Estimates for ideal, clean interfaces

compound; theory; remark; work of separation [J/m²]
ZrSiSe(001) on top of In(001); ML-predicted r²SCAN+rVV10; -; 0.5
Sc(0001)/W-terminated WC(0001) (tungsten carbide type) stack; ML-predicted r²SCAN+rVV10; this method has passed no lab check, and failed one on pairs that react; 4.1
Pd(001)/Al-terminated AlB2(0001) (aluminium diboride type) stack; ML-predicted r²SCAN+rVV10; this method has passed no lab check, and failed one on pairs that react; 5.4
Ru5Si3(100) on top of Co2B(211); ML-predicted r²SCAN+rVV10; -; 4.8
SrTl(110) on top of RuP2(010); ML-predicted r²SCAN+rVV10; this method failed a lab check: work of separation; 1.7
RuAl(110)/HfSiO4(100) (zircon type) stack; ML-predicted r²SCAN+rVV10; this method failed a lab check: a work of adhesion's change between two substrates; 1
La(111)/MoB(112) (α-MoB type) stack; ML-predicted r²SCAN+rVV10; this method has passed no lab check, and failed one on pairs that react; 3.1
Cu(111)/LaAlO3(10−14) (rhombohedral perovskite type) stack; ML-predicted r²SCAN+rVV10; this method failed a lab check: a work of adhesion's change between two substrates; 1.1